Surrogate-model predictions

Crystal	Space group	Case	Functional	Remark	Result
ferroelectric orthorhombic hafnium oxide	-	niobium replacing hafnium adjacent to magnesium replacing hafnium (Nb_Hf–Mg_Hf)	surrogate HSE06	shallow levels aren't counted	(5-/4-) thermodynamic transition level above the valence band edge 6 eV
4H-silicon carbide	-	magnesium replacing silicon adjacent to boron replacing carbon (Mg_Si–B_C)	ML-estimated HSE06	shallow levels aren't counted	(0/+) thermodynamic transition level above the valence band edge 0.43 eV
α-Al2O3	R-3c	Hf on Al's site next to interstitial Cu	surrogate HSE06	shallow levels aren't counted	(2-/-) thermodynamic transition level below the conduction band edge 0.39 eV